Estimates, from a fitted model

# ML-estimated average volume per atom [Å³]; ML-estimated characteristic Debye temperature [K]; ML-estimated compression modulus [GPa]; ML-estimated highest zone-centre phonon frequency [wavenumbers]; ML-estimated melting point [K]
Na3SiHF8 is 11.89 369 33.6 1402 695
Mo₂BaRb₂O₈ (R-3m, no. 166) is 18.15 247 36.5 916 1333
C₈H₈Mg₂F₆N₄Nb is 11.54 328 18.0 3051 616
Ti₀.₉W₀.₁C is 10.42 845 255 694 3129
Mn₃CdO₄ is 11.67 427 139 404 1749
GeAg₄S₄ is 21.0 164 38.3 389 936
GaInBaB₂O₇ (Cmm2, no. 35) is 12.30 383 87 1323 1535
Sr3Rh8Si6 is 16.70 407 143 390 1943
SbF2O7 is 14.88 227 13.9 1259 392
YGe₂ is 20.6 282 76 239 1400
Bi₂Cu₂SmSe₂O₄ is 16.92 232 65 488 1277
CaInO₇Yb₃ is 13.09 411 148 677 2290
Al₃Mn₂Na₁₁Sb₂P₆ is 23.0 291 35.5 409 1123
CuTiGe is 14.55 413 130 294 1539
MoCuC is 11.27 479 234 738 1737
Sr2Ge3PbZn3O12 is 14.44 337 80 859 1488
Br9Cs3Ru2 is 33.0 113 12.3 252 748
SiC₃N₂Cl₃F₉ is 17.09 182 8.1 1751 239
Si3Al is 18.15 522 88 476 1001
P1 AsH9Pd2C5Cl4O2 is 13.88 198 11.7 3262 416
Fe₂DyCaO₅ is 11.87 450 139 672 1772
Si₀.₄₃Ge₀.₅₇Bi₂O₅ is 14.15 305 81 963 1302
Y₅H₇S (P2₁/c, no. 14) is 14.17 448 79 1083 1623
KSi2Pd4 is 17.53 246 90 368 1314